Output of a DFT surrogate for materials that may not exist

a-Ge15Te58Se27
functional: ML-r²SCAN with HSE06's shift
remark: a learned potential made the glass; this method failed a lab check
predicted optical gap E_opt from Tauc extrapolation: 0.80 eV

elemental gallium (Ga) (space group Fm-3m, No. 225), isolated Ba impurity
functional: ML-r2SCAN meta-GGA
solution energy E_sol (elemental solute reference): 1.36 eV

Zr2SnSi3 (space group C2221)
functional: ML-r2SCAN meta-GGA
plasma frequency: 4.75 eV

GeMnN5Si2 (space group P63/mcm, No. 193)
functional: ML-HSE06 hybrid DFT
high-frequency dielectric constant ε∞: 5.03

P42/n silver orthosilicate (110)/P42/mnm tin dioxide (101) interface
functional: ML-r²SCAN+rVV10 with HSE06 band edges
ΔEv (Ag4SiO4 relative to SnO2): 1.71 eV

interface between CuIr and a-ZrO2
functional: ML-r2SCAN meta-GGA
remark: a learned potential made the glass
unrelaxed W_sep: 1.67 J/m2

Fm-3m lithium antimonide (110)/P63/mmc molybdenum ditelluride (0001) interface
functional: ML-r²SCAN+rVV10 with HSE06 band edges
ΔEv (Li3Sb relative to MoTe2): 0.90 eV

Cu3GeO5 (space group P2/c)
functional: ML-r²SCAN+U
predicted bandgap energy: 1.46 eV

AlGeN3Zn (space group P21, No. 4), Al/N site exchange, charge: 0
functional: ML-r2SCAN meta-GGA
formation energy of a close antisite pair: 11.73 eV

Cu5Hf10Ir12Mg2Si3 (space group Immm, No. 71)
functional: ML-r2SCAN meta-GGA
G: 98 GPa

zinc-blende thallium phosphide, H_i
functional: an ML model of the study of a defect (r²SCAN, against HSE06's band edges)
remark: further charges may be stable
energy of formation of the defect with the Fermi energy at the gap centre, in the growth limit that favours it: 0.94 eV

amorphous 62.5SiO2-25La2O3-12.5ZrO2 (mol%)
functional: ML-r2SCAN meta-GGA
remark: a learned potential made the glass
DC dielectric constant: 13.5

Cl2PtSe2 (space group C2/m, No. 12)
functional: ML-r²SCAN+rVV10
enthalpy of formation: -0.52 eV/atom

junction between gallium arsenide and Al0.5625Ga0.4375As0.4375P0.5625 on a (110) GaAs substrate
functional: ML-HSE06 + spin-orbit coupling
remark: this method failed a lab check
ΔEv (GaAs relative to Al0.5625Ga0.4375As0.4375P0.5625): 0.51 eV

junction between In0.875Al0.0625Ga0.0625Sb and indium antimonide on a (001) InSb substrate
functional: ML-HSE06 + spin-orbit coupling
remark: this method failed a lab check
ΔEv (In0.875Al0.0625Ga0.0625Sb relative to InSb): 0.00 eV

AgAlAs2Cs2 (space group P42/m, No. 84)
functional: ML-r²SCAN+rVV10
predicted bandgap energy: 1.32 eV

C13H10N2O6 (space group P-1, No. 2)
functional: ML-HSE06 hybrid DFT
predicted bandgap energy: 3.12 eV

Na2S3Sn2 (space group C2/c, No. 15)
functional: ML-r²SCAN and r²SCAN+rVV10
high-frequency dielectric constant ε∞: 6.51

BeIn3P7Zn (space group P212121, No. 19)
functional: ML-DD-r²SCANH with spin-orbit coupling
predicted bandgap energy: 1.72 eV

ZrSi2 on AlGaN2(000-1)
functional: ML-r2SCAN meta-GGA
interfacial energy γ: 0.45 J/m2

BiO3Sc (space group Pnma, No. 62), Vac_Sc, at the allowed chemical potentials that minimize its formation energy
functional: ML-r²SCAN with HSE06 band edges
remark: further charges may be stable
energy of defect formation with the Fermi level at the gap centre: -0.27 eV

Ag2AlF6Tl (space group R-3, No. 148)
functional: ML-r2SCAN meta-GGA
remark: without LO-TO splitting
highest phonon wavenumber at q = 0 (without LO–TO splitting): 575 cm-1

Be3C2F7Sc3Si3 (space group R-3m, No. 166), temperature: 300
functional: ML-r²SCAN+rVV10
isotropic average of the lattice thermal conductivity tensor at 300 K without isotopic disorder (phonon Boltzmann equation, r2SCAN meta-GGA): 12.8 W/m-K

ordered Hf0.875Zr0.125O2 (space group Fm-3m, No. 225)
functional: ML-TASK
predicted bandgap energy: 4.90 eV

junction between Si1−xSnx (x = 0.59375) and AlAs1−xPx (x = 0.0625) on a (001) Si substrate
functional: ML-HSE06 + spin-orbit coupling
remark: this method failed a lab check
ΔEv (Si0.40625Sn0.59375 relative to AlAs0.9375P0.0625): 1.37 eV

La6P3TeSe2 (space group C2/m)
functional: ML-r²SCAN+rVV10
enthalpy of formation: -2.06 eV/atom

C8H9N3S (space group P21), (001) surface, from the bulk band edges
functional: ML-r²SCAN+rVV10
ionisation energy: 5.33 eV

interface between largely disordered CuSr and a-Al2O3
functional: ML-r2SCAN meta-GGA
remark: a learned potential made the glass; this method failed a lab check
effective work function of the metal on the dielectric: 3.22 eV

amorphous 92.5TeO2-7.5La2O3 (mol%)
functional: ML-r²SCAN+rVV10
remark: a learned potential made the glass
elastic modulus (E): 44.4 GPa

Cu11Li3N9PtRe3 (space group R3m, No. 160)
functional: ML-r2SCAN meta-GGA
enthalpy of formation: -0.06 eV/atom

Al2Fe4Ti (space group P42/mnm, No. 136), Fe/Al site exchange, charge: 0
functional: ML-r2SCAN meta-GGA
formation energy of a close antisite pair: 0.44 eV

ordered Mg0.5Zn0.5Se0.5S0.5 (space group R32, No. 155)
functional: ML-r²SCAN+rVV10
enthalpy of formation: -1.16 eV/atom